These calculated values have been blurred a little, so none is exact

## o-HfO2 (Pca21), O vacancy and Mg substituting for Hf on neighbouring sites
approximate HSE06 results
binding energy (positive if they attract) (Mg_Hf(-2) + v_O(+2) → Mg_Hf–v_O(0)): 1.82 eV

## wurtzite GaN, S occupying one N site and the F_i defect on neighbouring sites
approximate HSE06 results
remark: the host may rearrange around S_N–F_i(+2); F_i can rearrange into a lower defect
defect-pair binding energy for S_N(+1) + F_i(+1) → S_N–F_i(+2): -0.06 eV